crystal & method & remark & result \\
\hline
glassy CH (atomic ratio C:H = 77:23, density 2.219 g/cm³) & ML-r2SCAN+rVV10 & a learned potential made the glass & energy of formation 0.36 eV atom⁻¹ \\
Fd-3m LiGa(110) on Pca21 ZrO2(100) & ML-r2SCAN+rVV10 with HSE06 band edges & this method failed a lab check & n-type Schottky barrier height 1.11 eV \\